- TiGe$_{2}$O$_{6}$ (No. 15), vanadium-for-Ti substitution: ML-HSE06 hybrid DFT (remark: further charges may be stable) (-/0) CTL above the VBM 3.3 eV
- KAs5 (Cmmm): ML-r2SCAN+rVV10 E$_{f}$ -0.2 eV per atom
- hexagonal NbN (10-10) on top of MgCN$_{2}$ (11-20): ML-r2SCAN+rVV10 with HSE06 band edges (remark: this method failed a lab check) n-type Schottky barrier 3.7 eV
- Mo3Ga on ZnO(000-1): ML-r2SCAN with HSE06 band edges (remark: this method failed a lab check) n-type Schottky barrier 0.1 eV